Estimated by a model fitted to DFT

| Crystal | Symmetry | Case | Theory | Remark | Result |
|---|---|---|---|---|---|
| monoclinic HfO2 | - | Li on Hf's site next to Sr on Hf's site | estimated HSE06 | - | binding energy with the Fermi level at the host's own trapped hole's level 0.34 eV |
| SiGe, ordered as zinc blende (the real alloy is random) | - | interstitial Co beside P on the Ge site | estimated HSE06 | shallow levels aren't counted | transition level above valence band (+2/+1) 0.57 eV |
| zinc-blende GaAs | - | mobile interstitial S [+2] | surrogate r2SCAN | - | energy barrier for diffusion (excluding formation) 1.25 eV |
| SiC | F-43m | Nb hopping via vacancies, 3C, on Si's site, paired with a vacancy of Si, charge -1 | ML-predicted HSE06 | - | long-range migration barrier 4.69 eV |
| c-Si | - | Ag on Si's site next to interstitial Fe | surrogate HSE06 | - | binding energy (Fermi level at the valence band's top) 0.71 eV |
| SnO | - | interstitial Cr carrying total charge +1, tetragonal | ML-estimated r2SCAN | - | diffusion barrier 0.63 eV |
| monoclinic ZrO2 | - | chlorine interstitial paired with interstitial sodium | surrogate HSE06 | shallow levels aren't counted | ε(+3/+2) referenced to the valence band edge 0.31 eV |
| 2H-WSe2 | P63/mmc | N_Se-Cu_i complex | surrogate HSE06 | - | binding energy with pair and constituents neutral 1.83 eV |
| fluorite CaF2 | - | oxygen atom at an interstitial site beside a chromium atom at an interstitial site | ML-estimated HSE06 | - | neutral complex dissociation energy 4.35 eV |
| wurtzite GaN | - | I_N substitution paired with substitutional niobium on the gallium sublattice | ML-estimated HSE06 | shallow levels aren't counted | +2/0 thermodynamic level (from VBM) 2.88 eV |
| rock-salt MgO | - | vacant O site next to a V_O vacancy | ML-predicted HSE06 | shallow levels aren't counted | transition level for +1/0 relative to the VBM 3.91 eV |
| rutile SnO2 | P42/mnm | complex of silver at a tin site and a Sc_Sn substitution | ML-HSE06 | shallow levels aren't counted | 0/-1 level, VBM-referenced 1.1 eV |
| α-Al2O3 | - | first-neighbour pair formed by Ga substituting for Al and the Sn-on-Al substitution | surrogate HSE06 | - | pair binding energy for a Fermi level at the conduction band's bottom -0.22 eV |
| anatase TiO2 | - | Mo in interstitial configuration in charge state +6 | ML-estimated r2SCAN | - | migration energy 2.3 eV |
| wurtzite AlN | - | Te atom occupying a N site next to an Y_Al substitution | ML-estimated HSE06 | - | defect-pair binding energy for Te_N(+2) + Y_Al(0) → Te_N–Y_Al(+2) 0.51 eV |
| CdTe | F-43m | Mo atom at an interstitial site [0], zinc-blende | estimated r2SCAN | - | long-range migration barrier 0.78 eV |